Estimated by a model fitted to DFT

hexagonal GeO₂, substitutional B on the Ge site complexed with substitutional In on the Ge site (BGe–InGe) by estimated DFT-HSE06 → binding energy (positive if bound) for (B_Ge–In_Ge)′′ formed from B_Ge′ + In_Ge′ -0.51 eV
C (Fd-3m), Si migration by the interstitial mechanism, diamond-cubic, charge +2 by surrogate DFT-HSE06 → migration barrier 2.75 eV
HfZrO4 (Pc), Ca on Zr's site next to Sr on Zr's site, an ordered alloy by ML-estimated DFT-HSE06 → binding energy (positive if bound) for (Ca_Zr–Sr_Zr)× formed from Ca_Zr× + Sr_Zr× 0.85 eV
wurtzite AlN (P6₃mc), substitutional As on the Al site complexed with substitutional C on the N site (AsAl–CN) by ML-DFT-HSE06 → binding energy (positive if bound) for neutral pair from neutral constituents 3.23 eV
wurtzite GaN (P63mc), Fe on Ga's site next to Te on N's site by ML-predicted DFT-HSE06 → binding energy (positive if bound) for (Fe_Ga–Te_N)•• formed from Fe_Ga× + Te_N•• 0.86 eV
alpha-Al2O3 (R-3c), Sr on Al's site next to interstitial Cu by ML-estimated DFT-HSE06 (remark: shallow levels aren't counted) → (0/2-) CTL above the VBM 7.43 eV
rutile SnO₂, substitutional P on the O site complexed with substitutional Sb on the Sn site (PO–SbSn) by surrogate DFT-HSE06 → binding energy (positive if bound) for neutral pair from neutral constituents 1.38 eV
4H-SiC, substitutional Bi on the C site complexed with substitutional Ga on the Si site (BiC–GaSi) by estimated DFT-HSE06 (remark: shallow levels aren't counted) → (+/0) CTL above the VBM 0.98 eV